ML-r²SCAN gives Y3Ge5 on F-terminated diamond(001) an interface energy of -3.1 J/m². ML-r²SCAN gives Ti5Sn3 in contact with ZnTe(001) an interface energy of 0.4 J/m².